1. Sn2GeRuS4 (P1): ML-HSE06+D3 predicted E_g 1.84 eV
2. SrPbCl4 (I-4m2, No. 119): ML-hybrid DFT (HSE06) predicted E_g 4.56 eV
3. ordered In0.5Ga0.5SbS2O (P-1, No. 2): ML-DFT (r2SCAN) shear modulus G 15.9 GPa
4. CaZnNi2Ge4O12 (C2/c), (110) surface: an ML model of the study of adsorption in HSE06+D4 (starting from r2SCAN's structures) S adsorption energy (HSE06+D4) 0.83 eV
5. AlSi3HSe8 (P21/c, No. 14): ML-DFT (r2SCAN) r2SCAN high-frequency relative permittivity 4.78
6. HfSe2 monolayer/AuIn2(111) interface: ML-r2SCAN+rVV10 work of adhesion W_adh for rigid separation 0.48 J/m²
7. SrSi4O9 (P-6c2, No. 188), neutral strontium vacancy, strontium-rich environment: ML-DFT (r2SCAN) defect formation enthalpy ΔH_f 11.31 eV
8. Ti5Re4Cu (P4/mmm, No. 123): ML-DFT (r2SCAN) shear modulus G 71 GPa
9. cubic CaS(100) with a hexagonal MoC(10-10) overlayer, coincidence cell 2: ML-r2SCAN+rVV10 with HSE06 band edges (remark: this method failed a lab check) Schottky barrier Φ_n 1.65 eV
10. Y2Ni6B (Fm-3m, No. 225): ML-DFT (r2SCAN) shear modulus G 39.4 GPa
11. K5Zr2F13 (C2/m, No. 12): ML-hybrid DFT (HSE06) electronic contribution to the dielectric constant 2.02
12. Ni3Mo3Ir2Pd (Pm, No. 6): ML-DFT (r2SCAN) direction-averaged coefficient of linear thermal expansion (CLTE) at 300 K 7.9 ppm/°C
13. ZnSnPAs (Cc, No. 9), aluminum at the tin position: ML-DD-RSH-CAM (remark: further charges may be stable) E(-/0) - E_VBM 0.00 eV
14. MnSiN2 (Pna21): ML-DFT (r2SCAN) (remark: without LO-TO splitting) highest phonon wavenumber at q = 0 (without LO–TO splitting) 933 cm^-1
15. β-Ga2O3(-201) covered by Er3Si5: ML-DFT (r2SCAN) interfacial energy per unit area (γ_int) -4.09 J/m²
16. amorphous S90Sc10 oxynitride with 36% N: ML-DFT (r2SCAN) (remark: a learned potential made the glass) predicted band gap including tail states 2.78 eV